Machine-learning estimates, not calculations

According to ML-predicted r2SCAN+rVV10, Im-3m Na(100) on Pm-3m SrZrO3(110) (remark: this method failed a lab check: work of separation) has a work of separation (WoS) of 0.53 J m-2.
At the ML-predicted r2SCAN+rVV10 level, orthorhombic LaRh(010)/tetragonal ThCl4(101) (remark: this method failed a lab check: work of separation) shows a work of separation (WoS) of 0.63 J m-2.
According to ML-predicted r2SCAN+rVV10, cubic Pd3Sn(100)/cubic PaAs(100) has a work of separation (WoS) of 3.44 J m-2.
According to ML-predicted r2SCAN+rVV10, trigonal Ni2In3(01-11)/cubic TmIn3(100) has a work of separation (WoS) of 1.83 J m-2.